Estimates, from a fitted model

For each compound: ML-estimated Young's modulus E [gigapascals]; ML-estimated bulk modulus B [GPa]; ML-estimated melting point [K]; ML-estimated ΔH_f [eV/atom]; ML-estimated thermal conductivity [W/(m K)]
Ta1.21Ti6.79O0.02 is 120 112 1709 -0.01 14
Ta0.1V0.9C is 460 291 2933 -0.56 26
Ge2Mn is 150 93 1030 -0.07 11
VGa2 is 190 110 1289 -0.21 5.4
AuPt2 is 150 247 1667 0.05 65
Cd3Hf2S7 is 65 65 1441 -1.25 1.4
Mo3GaC is 280 226 1827 -0.13 19
SiC4S4 is 16 11.1 587 0.13 4.6
Ti0.14Nb0.86Zr is 62 113 1694 -0.05 11
Sr2Co0.17Ta0.83O4 is 150 118 2147 -3.19 1.8
Co2FGe4 is 140 120 1062 -0.51 15
Sr0.9K0.1Os2Sb2 is 100 79 1782 -0.24 5.7
Hf0.4Ti0.6O is 290 210 2399 -2.82 5.4
Fe3.62Ge0.38N0.95 is 190 168 1294 -0.10 6.8
Lu2HfP2O10 is 180 170 2035 -3.43 4.2
ordered Sr0.5Ca1.5Ge is 56 38.5 1531 -0.68 1.4
Ti4NbNO4 is 300 214 2262 -2.52 10
HfBe12 is 310 131 2007 -0.18 53
PdPt2 (Pbca) is 170 256 1859 -0.02 63
Al0.63Ag0.07Fe0.936Si0.364 is 270 175 1445 -0.34 12
Fe0.98Ni0.02 is 200 157 1715 0.01 73
FeNbV is 220 208 1740 -0.12 18
HfNdMoO6 is 150 136 1991 -3.10 2.8
Nb10.13Co2.87 is 200 197 1761 -0.07 18